A fitted model's guesses for materials that may not exist.

Ge₀.₆₂₅Si₀.₃₇₅/Sn₀.₀₆₂₅Si₀.₉₃₇₅ interface (substrate: Ge(001)) by ML-HSE06+SOC (remark: this method failed a lab check) => CBM of the second layer relative to the first layer -0.43 eV